Learned estimates of DFT results for real and hypothetical materials.

C12H19BiN2O4Li (space group Pc) was studied in ML-r²SCAN+rVV10, where its hole effective mass equals 9.1 m_0.

Within ML-r2SCAN, La4RhSi5O18 (space group P1) is found to have a hole effective mass of 17.1 m_0.